Within ML-r²SCAN with HSE06 band edges, N substituting for O in rhombohedral ScBO3 [R-3c] (remark: further charges may be stable) is found to have an ε(0/−) − Ev of 2.87 eV.

O on F's site in BaCuSF [P4/nmm] was studied in ML-HSE06 (remark: further charges may be stable), where its ε(0/−) − Ev equals 0.06 eV.

Y substituting for Ca in tetragonal CaB2C2 [I4/mcm] was studied in ML-HSE06 (remark: further charges may be stable), where its ε(0/−) − Ev equals 1.30 eV.

The In vacancy in orthorhombic K2LiInSb9Te18As5 [Cmce] was studied in ML-r²SCAN with HSE06 band edges (remark: further charges may be stable), where its ε(0/−) − Ev equals 0.13 eV.

C substituting for Sb in tetragonal ordered Ga0.5Al0.5Sb [P-4m2] was studied in ML-HSE06 (remark: further charges may be stable), where its ε(0/−) − Ev equals 0.02 eV.

F substituting for O in hexagonal MgO [P63mc] was studied in ML-PBE0 (remark: further charges may be stable), where its ε(0/−) − Ev equals 6.34 eV.

Within ML-r²SCAN with HSE06 band edges, Ta on the Na site in triclinic BaNaTaF8 [P-1] (remark: further charges may be stable) is found to have an ε(0/−) − Ev of 6.94 eV.

In on O's site in Mg2V2O7 [P21/c] was studied in ML-r²SCAN with HSE06 band edges (remark: further charges may be stable), where its ε(0/−) − Ev equals 4.01 eV.

C on As's site in GaAlAs2 [I-42d] was studied in ML-HSE06 (remark: further charges may be stable), where its ε(0/−) − Ev equals 0.03 eV.

F substituting for Se in monoclinic Tl2HfSe3 [P21/m] was studied in ML-r²SCAN+rVV10 with HSE06 band edges (remark: further charges may be stable), where its ε(0/−) − Ev equals 1.07 eV.

Within ML-HSE06, interstitial O in triclinic NaPr(SO4)2 [P-1] (remark: further charges may be stable; 4f levels left out) is found to have an ε(0/−) − Ev of 3.39 eV.

Be substituting for Al in monoclinic Mg3Al2N4 [C2/c] was studied in ML-HSE06 (remark: further charges may be stable), where its ε(0/−) − Ev equals 0.63 eV.